Calculated results with some random noise added

When a single Sn atom replacing Hf and Y on the Hf sublattice side by side in monoclinic HfO2 is calculated with approximate HSE06, the neutral-state association energy is 0.03 eV.